Estimates, from a fitted model

# ML-estimated Young's modulus [GPa]; ML-estimated bulk modulus B [GPa]; ML-estimated thermal conductivity λ [W/(m K)]; ML-estimated formation enthalpy [eV per atom]; ML-estimated melting temperature [K]
RbI5O8 | 40.4, 31.6, 1.16, -0.60, 703
Mn₁.₆AlTa₀.₄Ga₂ | 173, 107, 8.0, -0.27, 1290
Nb₆Ce₇ | 52, 60, 10.7, -0.01, 1209
HfZrTiCoWC₅ | 379, 262, 14.1, -0.61, 2507
NdB₂ | 263, 142, 29.7, -0.59, 2195
Cs₉S₂ | 3.65, 3.61, 4.11, -0.59, 511
Hf0.26Ta0.74Al2 | 238, 137, 19.0, -0.35, 1999
Ta₀.₁₃₂Gd₀.₁₉₈Fe₀.₄₅Al₀.₂₂ | 158, 107, 10.1, -0.29, 1549
Ti₀.₉₇In₀.₀₃ | 119, 104, 16.0, -0.04, 1757
monoclinic Ga₇H₂C₃S (space group P2₁/c, #14) | 103, 71, 3.64, -0.08, 931
Y₃P₆Rh₂ | 162, 124, 6.5, -1.22, 1766
Ta₀.₄Fe₀.₆ | 272, 236, 7.7, -0.16, 1982
Ho₃HfAg₃Ge₄ | 134, 99, 10.6, -0.68, 1652
cubic Al₂O₃P₂N₃ (space group Fm3̄m, #225) | 280, 178, 13.9, -1.92, 1618
Hf₀.₃₆Nb₀.₆₄B₂ | 543, 276, 84, -0.86, 3401
TbWC2 (space group Pnma) | 291, 211, 14.4, -0.42, 2704
CFe₂Si₂Zr₂ | 258, 178, 5.0, -0.72, 1938
Zr₀.₇₄Ta₀.₂₆C₀.₉₄ | 457, 244, 31.5, -1.02, 3686
AsTlSn | 42.6, 33.1, 7.0, -0.08, 651
YAl2C2 | 275, 142, 32.6, -0.56, 2296
SO (sulfur monoxide) | 16.5, 9.1, 4.33, -0.85, 289
Fe₂.₈Ge₁.₂N₀.₉₅ | 192, 175, 7.1, -0.16, 1250
Y0.2Ti0.8O1.926 | 198, 177, 2.00, -3.42, 1898
Ti0.9Nb0.1C | 469, 248, 35.3, -0.96, 3146
TiC0.66N0.34 | 494, 262, 45.5, -1.31, 3152
Zr₁₄H₈N₂S₃ | 168, 131, 12.9, -1.07, 1858
Ho₂Yb₂Lu₂Si₆O₂₁ | 193, 154, 4.34, -3.54, 2203
V₀.₈Ta₀.₂N | 400, 286, 17.1, -1.14, 2574
Pt0.59Rh0.41 | 274, 272, 83, 0.00, 1962
Pt₀.₂₅Al₀.₇₅ | 169, 143, 21.5, -0.68, 1481
CdGe₄H₄O₈ | 45.6, 31.8, 1.71, -1.35, 731
Ca₂B₅ClO₉ | 106, 83, 3.49, -2.89, 1443